Surrogate-model predictions

ML-HSE06 predicts that the S–Be complex (S_Si–Be_Si) in 4H-silicon carbide has a binding energy (positive if they attract) (Be_Si(-2) + S_Si(+1) → Be_Si–S_Si(-1)) of 1.26 eV.

estimated HSE06 gives the Mo–vacancy pair (Va_Si–Mo_Si) in diamond cubic silicon a binding energy (positive if they attract) (Mo_Si(0) + v_Si(-2) → Mo_Si–v_Si(-2)) of 2.58 eV.

estimated HSE06 predicts that the Na–As complex (Na_i–As_F) in cubic CaF2 (calcium fluoride) (Fm-3m, No. 225) has a binding energy (positive if they attract) (As_F(+1) + Na_i(+1) → As_F–Na_i(+2)) of -0.06 eV.

ML-predicted HSE06 gives the Cu–As complex (Cu_Si–As_Si) in alpha-quartz silica (P3221, No. 154) a binding energy (positive if they attract) (As_Si(+1) + Cu_Si(-2) → As_Si–Cu_Si(-1)) of 2.41 eV.

ML-HSE06 gives the vacancy–Zr complex (Va_O–Zr_Ti) in rutile titanium dioxide a binding energy (positive if they attract) (Zr_Ti(0) + v_O(+1) → Zr_Ti–v_O(+1)) of -0.22 eV.

ML-estimated HSE06 predicts that the N–Sn complex (N_i–Sn_In) in bixbyite indium oxide (Ia-3, No. 206) has a binding energy (positive if they attract) (Sn_In(+1) + N_i(-1) → Sn_In–N_i(0)) of 0.64 eV.

ML-HSE06 gives the Li–As complex (Li_Al–As_N) in wurtzite aluminum nitride (P63mc, No. 186) a binding energy (positive if they attract) (As_N(0) + Li_Al(-2) → As_N–Li_Al(-2)) of 0.43 eV.

surrogate HSE06 gives the S–Al complex (S_O–Al_Y) in cubic yttrium oxide a binding energy (positive if they attract) (Al_Y(+1) + S_O(+4) → Al_Y–S_O(+5)) of 1.51 eV.

estimated HSE06 gives C on O's site next to interstitial F in rutile GeO2 (P42/mnm) a binding energy (positive if they attract) (C_O(+6) + F_i(-1) → C_O–F_i(+5)) of 3.23 eV.

ML-estimated HSE06 predicts that Mn on Hf's site next to interstitial Co in monoclinic HfO2 (P21/c) has a binding energy (positive if they attract) (between neutral defects) of 3.94 eV.

ML-predicted HSE06 gives the Ti–Ga complex (Ti_W–Ga_W) in tungstenite (tungsten disulfide) (P63/mmc, No. 194) a binding energy (positive if they attract) (Ga_W(-2) + Ti_W(-1) → Ga_W–Ti_W(-3)) of -0.62 eV.

ML-estimated HSE06 predicts that the Li–Sn complex (Li_i–Sn_Ga) in hexagonal gallium nitride has a binding energy (positive if they attract) (between neutral defects) of -0.13 eV.